Estimates from a network trained on simulations for real and hypothetical materials.

We ran ML-r2SCAN on Mg3ZnTe4 in No. 166 and found that its r2SCAN high-frequency relative permittivity is 8.8.
When the (201) surface of Mo6GaP in Pm-3 is calculated with ML-r2SCAN, the workfunction is 4.40 eV.
We ran ML-r2SCAN on the N–H exchange defect in H27C26BrN4O5 in No. 46 (charge: 0) and found that its swap energy ΔE_swap for two nearby atoms is 0.24 eV.
When a Pm-on-Ca substitution (Pm(Ca)) in Sr2CaWO6 in No. 14 (growth conditions giving the lowest defect formation energy) is calculated with ML-r2SCAN with HSE06 band edges (remark: further charges may be stable), the energy of defect formation with the Fermi level at the gap centre is -1.33 eV.
We ran ML-r2SCAN on the (101) surface of BaLaMn2O6 in P4/mmm and found that its workfunction is 3.53 eV.
We ran ML-r2SCAN on BaLaCu2As2 in No. 164 and found that its plasma energy is 2.48 eV.
We ran ML-r2SCAN, quasi-harmonic to first order on Y3CuSb5 in Cmcm and found that its mean linear thermal expansion coefficient at 300 K from r2SCAN is 14.0 ×10⁻⁶ K⁻¹.
We ran ML-r2SCAN+rVV10 on a-Ca40Ba10O50 (remark: a learned potential made the glass) and found that its Young's modulus (Y) is 56 GPa.
When the (001) surface of Zn2Sn2As3P in C2 (from the bulk band edges) is calculated with ML-HSE06, the ionization energy is 4.85 eV.
We ran ML-HSE06 on the Se self-interstitial (Se(i)) in Ca3Nb7Ag21TeSe30 in No. 8 (remark: further charges may be stable) and found that its (0/1-) CTL above the VBM is 1.49 eV.
We ran ML-r2SCAN on a (102)-oriented ScHfAg4 surface in No. 123 and found that its surface energy σ is 1.49 J/m².
We ran ML-r2SCAN+rVV10 on a-BN:H (45 at.% B, 13 at.% N and 42 at.% H, 1.746 g/cc) (remark: a learned potential made the glass) and found that its Young's modulus (Y) is 115 GPa.